crystal; space group; method; density of states at the Fermi energy [per eV per atom]
PdAu6Zn2; P42/mnm; ML-r2SCAN; 0.277
MnP-type ruthenium monophosphide; -; ML-r2SCAN; 0.223
monoclinic Ga2Ni3Ag2Ge2Ir3; P2/c; ML-r2SCAN; 0.387
tetragonal Ba2Rh3Si; P4/m; ML-r2SCAN; 0.432